Estimated by a model fitted to DFT

crystal & functional & work of separation W_sep [J/m^2] \\
\hline
R-3c AlF3(0001) on R-3m RbNdSe2(10-14) & surrogate r²SCAN+rVV10 & 0.7 \\
TbMg(100) deposited on LaZn5(10-10) & surrogate r²SCAN+rVV10 & 2.5 \\